ML-r2SCAN+rVV10 gives 1L PdS<sub>2</sub> supported on NbN(100) a unrelaxed work of separation of 2.5 J/m². ML-r²SCAN gives AgNbMoO6 (P-31c) (at 300 K) an isotopically pure lattice thermal conductivity of 1.5 W/(m K). ML-HSE06 gives tetragonal Hf<sub>6</sub>ScCrO<sub>12</sub> (P4<sub>2</sub>/mmc, No. 131) a predicted band gap of 0.3 eV. ML-r2SCAN+rVV10 predicts that 2L-Hf<sub>2</sub>InTe<sub>2</sub> (remark: this method failed a lab check) has a work of separation of 0.39 J/m². ML-r²SCAN predicts that monoclinic KNdW<sub>2</sub>O<sub>8</sub> (C2/m, No. 12) has a hole mass of 4 m_e. ML-r2SCAN+rVV10 with HSE06 band edges predicts that a beryllium vacancy in AgBe2AlTe4 (I-42m, tetragonal) (remark: further charges may be stable) has a transition level above valence band (0/-1) of 0.2 eV. ML-r2SCAN+U gives monoclinic Y<sub>6</sub>PuTa<sub>2</sub>Ti<sub>18</sub>O<sub>53</sub> (C2/c, No. 15) a mean electron effective mass of 25 m_e. ML-r2SCAN+rVV10 predicts that a cubic PrH<sub>2</sub>(111)/B3 AlSb(110) stack (remark: this method failed a lab check) has a work of separation of 1.2 J/m². ML-r²SCAN gives cubic Ir<sub>5</sub>Tc<sub>3</sub>F (Fm-3m, No. 225) a bulk modulus of 314 GPa. an ML model of a learned potential gives amorphous Si57La43 oxide a density of 4.2 g/cm³. ML-r2SCAN with hybrid band edges predicts that an InGaAs<sub>2</sub> channel with an a-Sn<sub>0.7</sub>Ta<sub>0.3</sub>O<sub>1.31</sub>N<sub>0.56</sub> dielectric (remark: a learned potential made the glass; this method failed a lab check) has an electron barrier of 0.8 eV. ML-r2SCAN+rVV10 gives amorphous Ge<sub>14</sub>Sb<sub>20</sub>Se<sub>66</sub> (remark: a learned potential made the glass) a Young's modulus of 16 GPa. ML-r²SCAN predicts that rhombohedral Ta<sub>2</sub>W<sub>3</sub>Si (R-3m, No. 166) has a bulk modulus of 268 GPa. ML-r²SCAN gives the (0001) surface of Ca2Cu3Ga14 (R-3m) a surface energy of 0.6 J/m2. ML-r²SCAN predicts that the a-SiO<sub>2</sub>/a-HfO<sub>2</sub> interface with Ho–B oxide interlayer (cation ratio 75:25) (remark: a learned potential made the glass; this method failed a lab check; the HfO2 is largely crystalline) has a threshold shift of -0.28 V. ML-HSE06 predicts that Ca3FeO4 (R-3c) has a predicted band gap of 3.3 eV. an ML model of the study of adsorption in HSE06 (starting from r2SCAN+rVV10's structures) gives the (11-20) surface of CdIn4Sb4Te (R3m) an adsorption energy of O by HSE06 of 1.3 eV. ML-HSE06 predicts that monoclinic AgTaTe<sub>2</sub> (P2<sub>1</sub>/m, No. 11) has a predicted band gap of 0.0 eV. ML-r2SCAN+rVV10 with HSE06 band edges predicts that V<sub>As</sub> in orthorhombic GeAsO (Pnna, No. 52) (remark: further charges may be stable) has a transition level above valence band (0/-1) of 1.3 eV. ML-r²SCAN predicts that amorphous Si<sub>40</sub>B<sub>21</sub>Zr<sub>18</sub>Fe<sub>21</sub> (remark: a learned potential made the glass) has a density of 5.4 g/cm³. ML-r2SCAN, quasi-harmonic to first order predicts that orthorhombic ZrNbS<sub>2</sub>O<sub>2</sub>F (P222<sub>1</sub>, No. 17) has a mean linear thermal expansion at 300 K by r2SCAN of 7 10⁻⁶/K. ML-r²SCAN gives the (10-10) surface of SrSb2O6 (P-31m) (from the bulk band edges) an ionization energy of 7.3 eV. ML-r²SCAN gives cubic Ba<sub>4</sub>Th<sub>3</sub>S<sub>7</sub> (I-43d, No. 220) a formation energy of -2.1 eV/atom. ML-r²SCAN predicts that Ca2UO5 (C2/c) has a mean electron effective mass of 35 m_e.